Machine-learning estimates, not calculations

According to ML-estimated r²SCAN+rVV10, Pm-3m YMg(111) on P63/mmc Tm(0001) has a W_sep of 2.11 J/m2.
At the ML-estimated r²SCAN+rVV10 level, cubic Ti2C(111) deposited on rock-salt NdTe(100) shows a W_sep of 2.25 J/m2.
According to ML-estimated r²SCAN+rVV10, Im-3m W(111) on I4/mcm Ir3Si(110) has a W_sep of 6.34 J/m2.
According to ML-estimated r²SCAN+rVV10, P42/mnm MgH2(110) on C2221 Y3TaO7(110) has a W_sep of 1.4 J/m2.